Estimates from a network trained on simulations for known or invented materials (not simulated directly):

Formula	Functional	Remark	p-type barrier height [eV]
Cu₃Au(110)/MgV₂O₆(10-1) interface	ML-r²SCAN+rVV10 with HSE06 band edges	this method failed a lab check	3.54
P63mc MoN(11-20) on Fm-3m RbH(100)	ML-r²SCAN+rVV10 with HSE06 band edges	this method failed a lab check	3.43
P-3m1 NiTe2(0001) on P4/nmm BiOCl(001)	ML-r²SCAN+rVV10 with HSE06 band edges	this method failed a lab check	3.38
Pmmn CuTe(001) on R-3c Ga2O3(0001)	ML-r²SCAN+rVV10 with HSE06 band edges	this method failed a lab check	2.28
Pt₂Si(112)/CaPr₂O₄(100) [C2/m] interface, fit 2	ML-r²SCAN+rVV10 with HSE06 band edges	this method failed a lab check; 4f levels left out	2.43
SrHg(110)/Pd₃P₂S₈(0001) interface	ML-r²SCAN+rVV10 with HSE06 band edges	this method failed a lab check	2.00
P63/mmc V2AlC(0001) on P-4m2 AlInAs2(112) [zincblende (110)]	ML-r²SCAN+rVV10 with HSE06 band edges	this method failed a lab check	1.07
Pt(111)/Bi₁₂SiO₂₀(100) interface	ML-r²SCAN+rVV10 with HSE06 band edges	this method failed a lab check	1.88
hexagonal La(0001)/SiO₂(101) [I-42d] interface	ML-r²SCAN+rVV10 with HSE06 band edges	this method failed a lab check	5.95
WN(10-10)/Cu₂O(110) interface	ML-r²SCAN+rVV10 with HSE06 band edges	this method failed a lab check	0.80
Cmcm ZrSi(010) on Fm-3m PbS(100)	ML-r²SCAN+rVV10 with HSE06 band edges	this method failed a lab check	0.48
TaSi₂(0001)/K₃P(10-10) interface	ML-r²SCAN+rVV10 with HSE06 band edges	this method failed a lab check	0.89
TbHg(100)/CaMg₂Sb₂(0001) interface	ML-r²SCAN+rVV10 with HSE06 band edges	this method failed a lab check; 4f levels left out	0.92
Ti₃O(10-10)/AlInSb₂(001) [P-4m2] [zincblende (100)] interface	ML-r²SCAN+rVV10 with HSE06 band edges	this method failed a lab check	0.37
Ti₃SiC₂(0001)/TbN(100) interface	ML-r²SCAN+rVV10 with HSE06 band edges	this method failed a lab check; 4f levels left out	1.10
ZrTe(10-11)/CaIn₂P₂(0001) interface	ML-r²SCAN+rVV10 with HSE06 band edges	this method failed a lab check	0.08
R-3m Bi3Se4(0001) on R3c BaB2O4(11-20)	ML-r²SCAN+rVV10 with HSE06 band edges	this method failed a lab check	2.75
P63/mmc V2AlC(0001) on Pca21 ZrO2(100)	ML-r²SCAN+rVV10 with HSE06 band edges	this method failed a lab check	4.47
IrGe₄(0001)/HgCdO₂(100) interface	ML-r²SCAN+rVV10 with HSE06 band edges	this method failed a lab check	1.77
Ti₂C(100)/CuNbO₃(110) interface	ML-r²SCAN+rVV10 with HSE06 band edges	this method failed a lab check	1.81
Au(100)/AgScSe₂(10-10) interface	ML-r²SCAN+rVV10 with HSE06 band edges	this method failed a lab check	0.52
NiGe(101)/WSe₂(0001) interface	ML-r²SCAN+rVV10 with HSE06 band edges	this method failed a lab check	0.79
CuAl(11-2)/CuPN₂(100) interface	ML-r²SCAN+rVV10 with HSE06 band edges	this method failed a lab check	1.22
Ta₃S₂(010)/LiBr(100) interface	ML-r²SCAN+rVV10 with HSE06 band edges	this method failed a lab check	2.12